| Compound | Symmetry | Theory | Result |
|---|---|---|---|
| Co5AsP2O13 | Cm | ML-PBEsol+U | IR intensity of the most intense mode 2082 km/mol |
| KSrGe2O8 | Pmmn | ML-r2SCAN+U | Δn at 589 nm 0.168 |